Neural-network predictions for possibly hypothetical materials (not simulated directly):

We ran ML-r2SCAN+rVV10 with HSE06 band edges on WS$_2$ monolayer contacted by ZrSiSe (remark: this method failed a lab check) and found that its Schottky barrier height for electrons is 1.16 eV. When In0.5Ga0.5P/GaAs0.5P0.5 on GaAs(001) is calculated with ML-HSE06 with spin–orbit coupling (remark: this method failed a lab check), the CBM of GaAs$_{0.5}$P$_{0.5}$ relative to In$_{0.5}$Ga$_{0.5}$P is 0.09 eV. When Mn$_7$Ni$_8$Be (Pm$\bar{3}$m) is calculated with ML-DFT-r2SCAN, the predicted bandgap is 0.00 eV. When Fe$_3$Sb(PO$_4$)$_6$ (R3) is calculated with ML-r2SCAN+U, the plasma energy ħω_p is 0.49 eV. When BeSnSb$_2$ (I$\bar{4}$2d) is calculated with ML-r2SCAN and r2SCAN+rVV10, the optical permittivity ε$_{opt}$ is 14.1. When BaPdIn4 (Cmcm) is calculated with ML-DFT-r2SCAN, the plasma energy ħω_p is 4.60 eV. When Sr$_5$Cu$_{18}$Sb$_{10}$Pd$_{12}$ (P6$_3$/mcm) is calculated with ML-DFT-r2SCAN, the predicted bandgap is 0.00 eV. We ran ML-DFT-r2SCAN on BiF3 (P-3c1) and found that its electron effective mass m* is 2.09 mₑ.